| Compound | Space group | Case | Theory | Result |
|---|---|---|---|---|
| LaGaAlN3 | Cc | - | ML-r2SCAN | shear modulus 71 GPa |
| NiSnS2 | I-42d | (110) surface, from the bulk band edges | ML-r2SCAN | ionization potential 5.0 eV |